Estimates for ideal, clean interfaces

According to ML-r²SCAN+rVV10, Cmcm ZrSi(010) on P-3m1 Sm2O2S(01-11) (remark: this method failed a lab check: work of separation) has a work of separation of 1.05 J/m².

At the ML-r²SCAN+rVV10 level, KSmS2(0001) with a MgB2(10-10) overlayer (remark: this method failed a lab check: work of separation) shows a work of separation of 0.37 J/m².

At the ML-r²SCAN+rVV10 level, BaHCl(001) with a NbO(100) overlayer (remark: this method failed a lab check: work of separation) shows a work of separation of 1.06 J/m².

According to ML-r²SCAN+rVV10, P6/mmm LaZn5(10-10) on C2/c LaNbO4(110) (remark: this method failed a lab check: work of separation) has a work of separation of 1.02 J/m².